Predictions of a model fitted to DFT for possibly hypothetical materials (not first-principles results).

YCuAl3 (Pnma, orthorhombic), (001) slab by ML-r2SCAN → E_vac − EF 3.83 eV
Pd3Sn2Te2 homobilayer by ML-r2SCAN+rVV10 (remark: this method failed a lab check) → interfacial work of separation 0.569 J m-2
CaLaGdTe4 (P3, trigonal), antisite La on the Te sublattice by ML-r2SCAN+rVV10 with HSE06 band edges (remark: further charges may be stable) → (0/-) thermodynamic transition level above the valence band edge 1.46 eV
amorphous SiO2-La2O3-ZnO (18.4 mol% ZnO and 14.9 mol% La2O3, balance SiO2) by ML-r2SCAN+rVV10 (remark: a learned potential made the glass) → formation energy E_f -3.05 eV per atom
Li12TaSb3Se8O8 (Cmm2) by ML-r2SCAN+rVV10 → mh* 1.89 mₑ
CaNiCr2O6 (P63/m, hexagonal) by ML-r2SCAN → shear modulus μ 57 GPa
lutetium orthoniobate (LuNbO4) (C2/c, monoclinic), substitutional Mo impurity at the Nb site by ML-r2SCAN with HSE06 band edges (remark: further charges may be stable) → (0/-) thermodynamic transition level above the valence band edge 4.30 eV
CaAg4MgS4 (P-3m1, trigonal) by ML-r2SCAN → r2SCAN electronic dielectric constant 6.95
Sc4ZrN5 (C2/m, monoclinic) by ML-r2SCAN, quasi-harmonic to first order → average linear CTE at room temperature (r2SCAN) 7.2 ppm/°C
amorphous In65Zn18Sn17 oxide by ML-r2SCAN+rVV10 (remark: a learned potential made the glass) → formation energy E_f -1.74 eV per atom
Be2GeSiP4 (I-4), (100) surface by ML-RPBE → E_ads(S) from RPBE -1.57 eV
nickel (111) on Ti-terminated titanium diboride (0001) by ML-r2SCAN+rVV10 (remark: this method failed a lab check) → ideal work of separation (W_sep) 5.57 J m-2
P63/mmc AlTi4N3(0001) on I4122 CdAs2(110) by ML-r2SCAN+rVV10 with HSE06 band edges (remark: this method failed a lab check) → Schottky barrier height for electrons 0.08 eV
ZrCoSb (F-43m, cubic), neutral missing Zr atom, in the zirconium-rich limit by ML-r2SCAN → defect formation energy 4.67 eV
amorphous Se66Si22Zr12 by ML-r2SCAN with HSE06's shift (remark: a learned potential made the glass; this method failed a lab check) → predicted optical gap E_opt from Tauc extrapolation 2.02 eV
boron orthophosphate (BPO4) (P3121, trigonal), substitutional F impurity at the O site, in the growth environment that most promotes this defect by ML-r2SCAN with HSE06 band edges (remark: further charges may be stable) → E_form (EF at midgap) 1.64 eV